Estimates only: a machine-learned model predicted what each named method would give, and no value below is a calculation or measurement. Some random noise has been added.

The ML-predicted HSE06 pair binding energy (neutral charge states, negative if unbound) for the nearest-neighbour configuration of F on the O sublattice and Br on the O sublattice in monoclinic HfO2 is 0.5 eV.
What does ML-predicted HSE06 give for the neutral-pair binding energy of the Re-on-In substitution with the As vacancy as its nearest neighbour in In0.5Ga0.5As, with In and Ga in alternate (001) planes (the real alloy is mostly random)? about 0.01 eV.
The binding energy (neutral pair relative to its separate neutral parts, positive if bound) obtained with ML-predicted HSE06 for the Mg-on-W substitution and the Be-on-W substitution on neighbouring sites in monolayer WSe2 is about 0.8 eV.
Result for the P vacancy with the Fe_In substitutional defect as its nearest neighbour in zinc-blende InP (remark: all defects neutral), ML-predicted HSE06 level, defect-defect binding energy: 0.1 eV.
The ML-predicted HSE06 value of the defect-defect binding energy for the Si_O substitutional defect in the first coordination shell of an interstitial Cu atom in ZrO2 (P21/c) (remark: all defects neutral) is about 2.1 eV.
We consider the N-on-P substitution in the first coordination shell of an interstitial vanadium atom in InP (remark: all defects neutral), for which the ML-predicted HSE06 pairwise binding energy is 1.48 eV.
Question: For a defect pair in β-Ga2O3 with a single Cr interstitial next to Cr occupying one Ga site, what is the pair binding strength (energy by which the neutral pair lies below its separate neutral constituents) in ML-predicted HSE06? Answer: 2.20 eV.
Within the ML-predicted HSE06 approximation, the pair stabilization energy (energy saved by combining two neutral defects into a neutral complex) for an interstitial Ni atom taken up by the Sb monovacancy in GaSb (F-43m) takes the value 2.7 eV.
Checked the ML-predicted HSE06 neutral-pair binding energy (positive when the pair is more stable than its separate neutral parts) for the first-neighbour pair formed by C substituting for Sn and the O vacancy in rutile SnO2 and got 0.95 eV.
Our ML-predicted HSE06 estimate of the defect-pair binding energy for the nearest-neighbour pair of an extra Au atom between lattice sites and interstitial Li in wurtzite AlN (remark: all defects neutral) is 3.1 eV.
For the binding energy (drop in energy from two distant neutral defects to one neutral pair) for the nearest-neighbour configuration of a single Te atom replacing S and interstitial Fe in bulk 2H-WS2, the ML-predicted HSE06 value is about 0.0 eV.
The ML-predicted HSE06 number for the pair binding energy (neutral charge states, negative if unbound) of the W-on-Cu substitution and Zr substituting for Cu in adjacent positions in the cuprite Cu2O lattice is 2.44 eV.
Checked the ML-predicted HSE06 defect-pair binding energy (all species neutral, positive for attraction) for interstitial B and the O vacancy side by side in Ga2O3 and got 0.8 eV.
Checked the ML-predicted HSE06 binding energy (cost of moving the two defects far apart, all species neutral) for BAs (F-43m) containing one Au atom in place of a host B atom and a single N interstitial as nearest neighbours and got 0.61 eV.
